Surrogate-model predictions

Compound	Method	Remark	Work of separation [J m-2]
film of Pbcn V₂C(111) on I4₁/amd Sn(100)	ML-r2SCAN+rVV10	-	2.83
film of P-3m1 ZrTe₂(0001) on P6₃/mcm Sc₅Si₃(0001)	ML-r2SCAN+rVV10	-	1.63
Al(001) on Nb-ended NbB2(0001) (aluminium diboride structure)	ML-r2SCAN+rVV10	this method has passed no lab check, and failed one on pairs that react	4.4
film of P4/nmm TmOI(001) on R-3m YOF(0001)	ML-r2SCAN+rVV10	-	0.23